The (010) surface of Ti3Zn (Imm2) was studied in ML-RPBE, where its RPBE adsorption energy of HCOO equals -3.3 eV.
Within ML-r2SCAN meta-GGA, monoclinic Ca₂TeO₅ (P2₁) is found to have a B_0 of 104 GPa.
Within ML-DFT (PBEsol), the (10-13) surface of Hf7O (P63/mmc) is found to have a surface energy per unit area of 2.1 J m⁻².
Within ML-r2SCAN meta-GGA, tetragonal Zn₃Hf₅P₃₃N₃₈ (P4̄m2) is found to have a G of 76 GPa.
Within ML-r²SCAN+rVV10, Ti6MnSe2 (P-62m) (remark: without LO-TO splitting) is found to have a highest Γ-point phonon frequency of 319 cm-1.
Within ML-DD-RSH-CAM with spin-orbit coupling, cubic RuZrTe (F4̄3m) is found to have a predicted electronic band gap of 1.3 eV.
Within ML-r²SCAN+rVV10, C-type Dy₂O₃ (110)/tetragonal BaAu₂O₄ (100) (remark: this method failed a lab check) is found to have a work of separation of 1.9 J m⁻².
Within ML-r²SCAN+rVV10, Na8Sb2S (C2/m) is found to have a B_0 of 22 GPa.